Predictions of a model fitted to DFT for possibly hypothetical materials (not simulated directly):

formula, symmetry, case, theory, remark, result
amorphous CaO on 4H-SiC, -, -, ML-r2SCAN with hybrid band edges, a learned potential made the glass; this method failed a lab check, electron barrier height -0.60 eV
Al4Mg, I4/m, -, ML-r²SCAN, -, estimated E_g 0.00 eV
ZrNi on ZnO(10-10), -, -, ML-r2SCAN with HSE06 band edges, this method failed a lab check, Schottky barrier height for electrons -0.28 eV
"Ge–Si–Te–Se glass (15 at.% Ge, 41 at.% Si, 19 at.% Te and 25 at.% Se)", -, -, ML-r2SCAN+rVV10, a learned potential made the glass, mass density (ρ) 3.95 g/cm3
cubic Bi4Ge3O12(100)/cubic AlSb(110) interface, -, -, ML-r2SCAN+rVV10 with HSE06 band edges, -, valence band offset of Bi4Ge3O12 with respect to AlSb -2.50 eV
Au3Al4Mg4Ba8, R3m, -, ML-r²SCAN, -, estimated E_g 0.00 eV
"SrSnO3/LaScO3 heterojunction, strained to La0.5Bi0.5In0.5Lu0.5O3 (001)", -, -, an ML model of a dielectric-dependent hybrid with spin–orbit coupling, this method failed a lab check, conduction band offset of LaScO3 with respect to SrSnO3 2.63 eV
HfMg2O4, R-3c, "(10-14) surface plane, from the bulk band edges", ML-r²SCAN, -, valence band maximum below the vacuum level 6.35 eV
BaThS3, Pm-3m, -, ML-DD-r2SCANH with spin-orbit coupling, -, estimated E_g 2.90 eV
Cu2SiSe4, I-42m, -, ML-HSE06, -, estimated E_g 0.00 eV
VAgNO5, P1, (111) surface plane, ML-r2SCAN+U, -, surface energy γ 0.28 J/m^2
YSn3/Ge(001) Schottky junction, -, -, ML-r²SCAN, -, energy per unit interface area 0.24 J/m^2
CrTiO4, I41md, "(110) surface, from the bulk band edges", ML-HSE06, -, valence band maximum below the vacuum level 7.70 eV
ZnSrS2, P3121, (02-21) surface plane, ML-r²SCAN, -, valence band maximum below the vacuum level 5.24 eV
"Sb–Te–Se glass (6 at.% Sb, 68 at.% Te and 26 at.% Se)", -, -, ML-r2SCAN+D3, a learned potential made the glass, ΔE_f 0.08 eV/atom
cubic AgBr(110)/cubic Rb2TeCl6(111) interface, -, -, ML-r2SCAN+rVV10 with HSE06 band edges, -, valence band offset of AgBr with respect to Rb2TeCl6 1.19 eV
"lanthanum boron zirconium oxide glass (B/(La+B+Zr) = 0.33, Zr/(La+B+Zr) = 0.31)", -, -, ML-r²SCAN, a learned potential made the glass, static dielectric constant 18.1
Pd3Sn2Ti3P6, I-43m, "neutral Pd vacancy, Pd-rich", ML-r²SCAN, -, formation energy 1.23 eV
bilayer HfI2, -, -, ML-r2SCAN+rVV10, this method failed a lab check, work of separation 0.257 J/m^2
ZnYRbTe3, Cmcm, antisite Y on the Rb sublattice, ML-HSE06, further charges may be stable, (0/−) acceptor level above the valence band 1.98 eV
RuRb4O4, I4/m, -, ML-r2SCAN+rVV10, -, hole effective mass 25.5 m₀
NiMg15Si16As32, P2, -, ML-r²SCAN, -, electron effective mass m* 2.15 m₀
Be4LiP3, R-3m, (01-18) surface plane, ML-r²SCAN, -, valence band maximum below the vacuum level 4.53 eV
cubic Al(100)/tetragonal CuGaSe2(110) interface, -, -, ML-r2SCAN+rVV10, this method failed a lab check, work of separation 0.86 J/m^2
sodium orthoantimonate (Na3SbO4), P2/c, O monovacancy, ML-r2SCAN with HSE06 band edges, further charges may be stable, (+/0) donor level above the valence band 2.44 eV
GaAs0.5625P0.4375/In0.125Al0.875P0.9375Sb0.0625 on GaAs(001), -, -, ML-HSE06 with spin–orbit coupling, this method failed a lab check, valence band offset of GaAs0.5625P0.4375 with respect to In0.125Al0.875P0.9375Sb0.0625 0.53 eV
PdGe/AlN(0001) Schottky junction, -, -, ML-r²SCAN, -, energy per unit interface area 2.02 J/m^2
Al2InSb3, P63mc, -, ML-r2SCAN+rVV10, -, compression modulus 53 GPa
tantalum lead oxide glass (Pb/(Ta+Pb) = 0.16), -, -, ML-r2SCAN+rVV10, a learned potential made the glass, mass density (ρ) 7.70 g/cm3
BeNa3Ba3H11, Pnma, -, ML-r²SCAN, without LO-TO splitting, ω_max(Γ) 1477 cm^-1
Sc4SbP5, I4/mmm, -, ML-r²SCAN, -, E_f -1.28 eV/atom
AlPt5Hf, P4/mmm, (001) surface plane, ML-r²SCAN, -, workfunction 4.55 eV